* Mo2CrO6 in P-1, (01-1)-oriented surface, from the bulk band edges: ML-r²SCAN+rVV10 valence band maximum below the vacuum level 6.1 eV
* YFeSb2O6 in P-31c, (10-10)-oriented surface, from the bulk band edges: ML-r²SCAN+U valence band maximum below the vacuum level 5.5 eV